Q: What does ML-r2SCAN give for glassy aluminum-niobium-yttrium-boron (53 at.% Al, 15 at.% Nb, 9 at.% Y and 23 at.% B) (remark: a learned potential made the glass)?
A: The density is 4.25 g/cm³.

Task: estimate the ML-r2SCAN+rVV10 result for amorphous Zn74Sb16W10 oxide (remark: a learned potential made the glass).
Answer: density 6.07 g/cm³

Task: estimate the ML-r2SCAN+rVV10 result for amorphous B77Ti23 oxynitride with 12% N (remark: a learned potential made the glass).
Answer: density 2.47 g/cm³

Task: estimate the ML-r2SCAN result for glassy calcium-tantalum-phosphorus (62 at.% Ca, 14 at.% Ta and 24 at.% P) (remark: a learned potential made the glass).
Answer: density 3.00 g/cm³

Q: What does ML-r2SCAN give for glassy iron-zirconium-silicon-boron (52 at.% Fe, 17 at.% Zr, 17 at.% Si and 14 at.% B) (remark: a learned potential made the glass)?
A: The density is 6.59 g/cm³.

Task: estimate the ML-r2SCAN+rVV10 result for yttrium-arsenic-selenium glass (21 at.% Y, 17 at.% As and 62 at.% Se) (remark: a learned potential made the glass).
Answer: density 4.85 g/cm³

Task: estimate the ML-r2SCAN+rVV10 result for Hf28.1Al10.4O41.2N20.3 glass (remark: a learned potential made the glass).
Answer: density 8.52 g/cm³

Task: estimate the ML-r2SCAN result for glassy iron-tantalum-boron (73 at.% Fe, 13 at.% Ta and 14 at.% B) (remark: a learned potential made the glass).
Answer: density 9.33 g/cm³

Q: What does ML-r2SCAN+rVV10 give for amorphous Hf85Pd15 oxynitride with 50% N (remark: a learned potential made the glass)?
A: The density is 9.71 g/cm³.

Task: estimate the ML-r2SCAN+rVV10 result for amorphous B61Al27Ba12 oxide (remark: a learned potential made the glass).
Answer: density 2.83 g/cm³

Task: estimate the ML-r2SCAN+rVV10 result for Ca26.5Si17.7O43.5N12.3 glass (remark: a learned potential made the glass).
Answer: density 2.95 g/cm³

Task: estimate the ML-r2SCAN+rVV10 result for amorphous In46Sn40Ga14 oxide (remark: a learned potential made the glass).
Answer: density 6.59 g/cm³

Q: What does ML-r2SCAN give for glassy cobalt-iron-molybdenum-boron (43 at.% Co, 36 at.% Fe, 15 at.% Mo and 6 at.% B) (remark: a learned potential made the glass)?
A: The density is 8.58 g/cm³.

Q: What does ML-r2SCAN+rVV10 give for Zr29.3Al4.7Nb3.1Ga2O30.5N30.5 glass (remark: a learned potential made the glass)?
A: The density is 5.35 g/cm³.

Task: estimate the ML-r2SCAN+rVV10 result for Sn18.4In10.3Ge4.6Al2.1O64.6 glass (remark: a learned potential made the glass).
Answer: density 6.28 g/cm³

Task: estimate the ML-r2SCAN+rVV10 result for Si24.7Hf6Ge2.7O66.7 glass (remark: a learned potential made the glass).
Answer: density 3.36 g/cm³

Task: estimate the ML-r2SCAN+rVV10 result for amorphous Ge50Zr25Ti16La9 oxide (remark: a learned potential made the glass).
Answer: density 4.65 g/cm³

Task: estimate the ML-r2SCAN+rVV10 result for bismuth-tellurium-selenium glass (8 at.% Bi, 69 at.% Te and 23 at.% Se) (remark: a learned potential made the glass).
Answer: density 5.64 g/cm³

Q: What does ML-r2SCAN+rVV10 give for gallium-arsenic-tellurium glass (4 at.% Ga, 12 at.% As and 84 at.% Te) (remark: a learned potential made the glass)?
A: The density is 5.60 g/cm³.

Task: estimate the ML-r2SCAN+rVV10 result for Zr24.4Ta4.6Ge3.6O67.4 glass (remark: a learned potential made the glass).
Answer: density 5.81 g/cm³

Q: What does ML-r2SCAN+rVV10 give for Hf25.9Al11.1O52.3N10.7 glass (remark: a learned potential made the glass)?
A: The density is 8.19 g/cm³.

Task: estimate the ML-r2SCAN+rVV10 result for Al13.9Sn11.6W7.6O66.9 glass (remark: a learned potential made the glass).
Answer: density 5.48 g/cm³

Q: What does ML-r2SCAN+rVV10 give for Si36.9Ti1.5O30.8N30.8 glass (remark: a learned potential made the glass)?
A: The density is 2.79 g/cm³.

Q: What does ML-r2SCAN+rVV10 give for Si18.8Al17.4O63.8 glass (remark: a learned potential made the glass)?
A: The density is 2.56 g/cm³.

Q: What does ML-r2SCAN give for amorphous Ga80Al20 (remark: a learned potential made the glass)?
A: The density is 5.47 g/cm³.

Q: What does ML-r2SCAN+rVV10 give for Ge22.8Pb15.8O61.4 glass (remark: a learned potential made the glass)?
A: The density is 6.04 g/cm³.

Task: estimate the ML-r2SCAN+rVV10 result for amorphous B53La39Hf8 oxide (remark: a learned potential made the glass).
Answer: density 4.94 g/cm³

Q: What does ML-r2SCAN+rVV10 give for Y36.7Ge2.8O60.6 glass (remark: a learned potential made the glass)?
A: The density is 5.10 g/cm³.

Task: estimate the ML-r2SCAN+rVV10 result for Al22.6Ti8.5Ge5.9O62.9 glass (remark: a learned potential made the glass).
Answer: density 3.62 g/cm³

Task: estimate the ML-r2SCAN+rVV10 result for B20.2Hf12.5La10.3O29.6N27.4 glass (remark: a learned potential made the glass).
Answer: density 6.03 g/cm³

Q: What does ML-r2SCAN give for glassy nickel-iron-boron (63 at.% Ni, 25 at.% Fe and 12 at.% B) (remark: a learned potential made the glass)?
A: The density is 8.29 g/cm³.

Task: estimate the ML-r2SCAN+rVV10 result for amorphous N47B29Ge18Zr6 oxide (remark: a learned potential made the glass).
Answer: density 3.24 g/cm³